formula & functional & remark & electron barrier from the first layer into the second [eV] \\
\hline
In$_{0.1875}$Al$_{0.5}$Ga$_{0.3125}$As/AlAs, (001) orientation, at the in-plane lattice constant of GaAs & ML-HSE06 + spin-orbit coupling & this method failed a lab check & -0.2 \\
Al$_{0.3125}$Ga$_{0.6875}$As$_{0.9375}$Sb$_{0.0625}$/Al$_{0.875}$Ga$_{0.125}$As$_{0.25}$Sb$_{0.75}$, (001) orientation, at the in-plane lattice constant of GaAs$_{0.625}$P$_{0.375}$ & ML-HSE06 + spin-orbit coupling & this method failed a lab check & -0.4 \\
Al0.0625Ga0.9375As0.75P0.25/GaAs0.875Sb0.125 on GaAs(001) & ML-HSE06 + spin-orbit coupling & this method failed a lab check & -0.2 \\
InP/In$_{0.875}$Ga$_{0.125}$As$_{0.375}$P$_{0.625}$, (001) orientation, at the in-plane lattice constant of ZnS$_{0.3125}$Te$_{0.6875}$ & ML-HSE06 + spin-orbit coupling & this method failed a lab check & -0.2 \\
AlAs/Si0.6875Ge0.3125 on AlAs0.0625Sb0.9375(001) & ML-HSE06 + spin-orbit coupling & this method failed a lab check & -0.6 \\
GaAs$_{1-x}$Sb$_{x}$ (x = 0.5)/GaAs, (001) orientation, at the in-plane lattice constant of InP & ML-HSE06 + spin-orbit coupling & this method failed a lab check & -0.2 \\
Zn0.6875Cd0.3125S/AlAs0.1875P0.8125 on MgS(110) & ML-HSE06 + spin-orbit coupling & this method failed a lab check & 0.2 \\
In$_{0.125}$Al$_{0.625}$Ga$_{0.25}$N/Al$_{x}$Ga$_{1-x}$N (x = 0.125), (0001) orientation, at the in-plane lattice constant of GaN & ML-HSE06 + spin-orbit coupling & this method failed a lab check & -0.2 \\
In$_{x}$Ga$_{1-x}$As (x = 0.9375)/InP$_{1-x}$Sb$_{x}$ (x = 0.3125), (001) orientation, at the in-plane lattice constant of GaSb & ML-HSE06 + spin-orbit coupling & this method failed a lab check & 0.4 \\
In$_{0.3125}$Ga$_{0.6875}$As$_{0.75}$Sb$_{0.25}$/AlAs$_{1-x}$Sb$_{x}$ (x = 0.625), (110) orientation, at the in-plane lattice constant of AlAs$_{0.25}$Sb$_{0.75}$ & ML-HSE06 + spin-orbit coupling & this method failed a lab check & 1.1 \\
Hg$_{x}$Zn$_{1-x}$S (x = 0.375)/ZnS$_{1-x}$Se$_{x}$ (x = 0.75), (110) orientation, at the in-plane lattice constant of GaAs & ML-HSE06 + spin-orbit coupling & this method failed a lab check & 0.8 \\
In$_{x}$Al$_{1-x}$As (x = 0.4375)/In$_{0.75}$Al$_{0.25}$As$_{0.6875}$Sb$_{0.3125}$, (001) orientation, at the in-plane lattice constant of GaSb & ML-HSE06 + spin-orbit coupling & this method failed a lab check & -0.3 \\